Zr4Fe4Cu3Si3Ir6 (No. 187)
functional: ML-r2SCAN, quasi-harmonic to first order
mean linear thermal expansion at 300 K by r2SCAN: 8 10⁻⁶/K

TaNi3/O-terminated diamond (001)
functional: ML-r2SCAN
interface energy: -1.9 J/m²

amorphous Hf0.17As0.46S0.37
functional: ML-r2SCAN
remark: a learned potential made the glass
static dielectric constant: 14

Ca4YIn7P8N8 (No. 2)
functional: ML-G0W0 with spin-orbit coupling
estimated band gap: 1.2 eV

Yb3NdNi13B7 (ytterbium neodymium nickel boride) (No. 55)
functional: ML-r2SCAN
energy of formation: -0.5 eV per atom

SrBi6O4(PO4)4 (No. 2), carbon dopant on a bismuth site
functional: ML-HSE06
remark: further charges may be stable
transition level above valence band (+1/0): 2.9 eV

Zn3Sc2O6 (zinc scandium oxide) (No. 11)
functional: ML-r2SCAN
mean electron mass: 0.4 electron masses

PdRh3Al5Si (P-4m2), (001) surface
functional: ML-r2SCAN
surface energy: 1.2 J/m²

intermetallic SrCu2Ag (No. 160), (01-18) facet
functional: ML-r2SCAN
surface energy: 0.8 J/m²

intermetallic Y2RuBi2 (No. 12)
functional: ML-r2SCAN
plasma frequency: 2.1 eV

GeO2 (No. 164), gallium dopant on a germanium site
functional: ML-HSE06
remark: further charges may be stable
transition level above valence band (+1/0): 0.5 eV

K3NpO2F5 (No. 141)
functional: ML-HSE06
estimated band gap: 3.8 eV

La2Hg3Ga4Sn (P-4m2), Ga and Sn on each other's sites, charge: 0
functional: ML-r2SCAN
energy to exchange two nearby atoms: -0.1 eV

Ti3Se4 (Im-3)
functional: ML-r2SCAN
bulk modulus: 75 GPa

CsScCl4 (cesium scandium chloride) (No. 62), (100) facet, from the bulk band edges
functional: ML-HSE06
ionization potential: 7.8 eV

Zr3CrGa4CoGe3 (Pnnm), (120) surface
functional: ML-r2SCAN
surface energy: 1.5 J/m²

intermetallic VCr2Ir3 (No. 65)
functional: ML-r2SCAN
bulk modulus: 250 GPa

Sr11Zn5Fe6Sn3Ge6 (P1)
functional: ML-r2SCAN
plasma frequency: 1.1 eV

amorphous Sb0.31Se0.41S0.28
functional: ML-r2SCAN+rVV10
remark: a learned potential made the glass
formation energy: -0.1 eV/atom

NbB (010) deposited on TiSi2 (001) (Fddd), coincidence cell 4
functional: ML-r2SCAN+rVV10
remark: this method failed a lab check
work of separation: 4.5 J/m²

Os (0001) contact to ML GaSe
functional: ML-r2SCAN+rVV10
unrelaxed work of separation: 1.0 J/m²

Zn15PbSn8Si8P32 (No. 81)
functional: ML-TASK
estimated band gap: 0.5 eV

AlAs/Ga0.5625Al0.4375N heterojunction, (0001) orientation, at the in-plane lattice constant of GaN
functional: ML-HSE06 + spin-orbit coupling
remark: this method failed a lab check
electron barrier from the first layer into the second: 0.3 eV

Co3MoTe4 (cobalt molybdenum telluride) (No. 215)
functional: ML-HSE06
estimated band gap: 0.6 eV

amorphous SiN (atomic ratio Si:N = 70:30, density 2.488 g/cm³)
functional: ML-r2SCAN+rVV10
remark: a learned potential made the glass
Young's modulus: 149 GPa

monolayer phosphorene on TaN(110)
functional: ML-r2SCAN+rVV10 with HSE06 band edges
remark: this method failed a lab check
electron barrier: 0.6 eV

amorphous Zr0.55Bi0.29Ti0.16O1.86
functional: ML-r2SCAN
remark: a learned potential made the glass
static dielectric constant: 26

V2In4SbAsO16 (No. 2)
functional: ML-r2SCAN
electronic permittivity by r2SCAN: 4.5

SiGe3 with an amorphous Al0.6Sc0.4O1.5 overlayer
functional: ML-r2SCAN with hybrid band edges
remark: a learned potential made the glass; this method failed a lab check
electron barrier: 2.6 eV

intermetallic Hf3NbRe2 (No. 11)
functional: ML-r2SCAN
bulk modulus: 178 GPa

TiS/InP (110)
functional: ML-r2SCAN with HSE06 band edges
remark: this method failed a lab check
electron barrier: 0.3 eV

TiO(CrO4) (Pnma)
functional: ML-r2SCAN
electronic permittivity by r2SCAN: 5.0